Approximate values from a learned model for materials that may not exist (not calculations)

ML-r2SCAN+rVV10 predicts that a-Si$_{17.1}$P$_{12.1}$B$_{2.5}$O$_{68.3}$ (remark: a learned potential made the glass) has an elastic modulus of 56 GPa.
ML-r2SCAN+rVV10 predicts that amorphous Si60Al23Li17 oxynitride with 40% N (remark: a learned potential made the glass) has an elastic modulus of 141 GPa.
ML-r2SCAN+rVV10 gives a-Hf$_{18.9}$Ba$_{11.1}$Zr$_7$O$_{63}$ (remark: a learned potential made the glass) an elastic modulus of 89 GPa.
ML-r2SCAN+rVV10 gives a-Hf$_{16.1}$Al$_{9.9}$Y$_{8.3}$Si$_7$O$_{29.4}$N$_{29.4}$ (remark: a learned potential made the glass) an elastic modulus of 149 GPa.